Estimates for ideal, clean interfaces

estimated r²SCAN+rVV10 predicts that a film of TiIr3(100) (Pm-3m) on RbErS2(10-11) (R-3m) (remark: this method failed a lab check: work of separation) has a work of separation of 1.52 J/m².